ML estimates (not simulated directly).

Crystal & Space group & Method & Result \\
\hline
Ba2RuGa3 & P63/mmc & ML-r²SCAN & longitudinal acoustic velocity 3.4 km s⁻¹ \\
InGe$_{12}$ & I4/mmm, #139 & ML-r²SCAN & bulk modulus 64 GPa \\
Y$_{5}$Zr$_{6}$Al$_{22}$Ga$_{9}$ & C2, #5 & ML-r²SCAN & product of resistivity and mean free path 30 ×10⁻¹⁶ Ω m² \\
Ba$_{2}$HfSiO$_{6}$ & Cm, #8 & ML-r²SCAN & highest piezoelectric harvester figure of merit 2.1 GPa \\